Q: What does ML-r2SCAN with HSE06 band edges give for interstitial Ca in Ca8MgCu2O10 (I-4m2) (in the growth that favours it most) (remark: further charges may be stable)?
A: The E$_{form}$ (E$_{F}$ at midgap) is 5.33 eV.

Q: What does ML-r2SCAN+rVV10 give for ScGaTe$_{2}$Se (P$\bar{3}$, No. 147)?
A: The average electron effective mass is 0.67 m₀.

Task: estimate the ML-r2SCAN result for W with Al in solid solution (500 K).
Answer: intergranular segregation free energy -0.57 eV

Task: estimate the ML-DD-r2SCANH with spin-orbit coupling result for YNbAg$_{2}$O$_{5}$ (P3, No. 143).
Answer: predicted E$_{gap}$ 3.20 eV

Task: estimate the ML-r2SCAN result for the hexagonal ZrPt4Sm (10-11) surface (P6/mmm).
Answer: surface energy σ 1.65 J m⁻²

Q: What does ML-r2SCAN give for a neutral C vacancy in Sc$_{2}$Zr$_{6}$C$_{7}$ (Fm$\bar{3}$m, No. 225) (C-rich limit)?
A: The energy of formation is 0.90 eV.

Q: What does ML-r2SCAN give for Mn$_{2}$RhCu$_{3}$ (P4/mmm, No. 123)?
A: The formation energy from the elements is -0.13 eV/atom.

Q: What does ML-r2SCAN give for the (010) surface of TlAgMg$_{2}$As$_{2}$Se$_{6}$ (I222, No. 23)?
A: The VBM depth below vacuum is 5.70 eV.

Task: estimate the ML-r2SCAN result for the (010) surface of Hf$_{3}$Si (C222, No. 21).
Answer: surface energy σ 2.12 J m⁻²

Task: estimate the ML-r2SCAN result for the (10$\bar{1}$0) surface of Au$_{2}$AgSn (P6$_{3}$/mmc, No. 194).
Answer: work function φ 4.51 eV

Task: estimate the ML model of the study of adsorption in HSE06+D4 (starting from r2SCAN's structures) result for the (105) surface of Be5Sb2Te4 (I41/amd).
Answer: H* adsorption energy ΔE$_{ads}$ (hybrid DFT, HSE06+D4) 0.19 eV

Task: estimate the ML-HSE06 result for Bi$_{4}$MgO$_{8}$ (P1, No. 1).
Answer: formation energy from the elements -1.18 eV/atom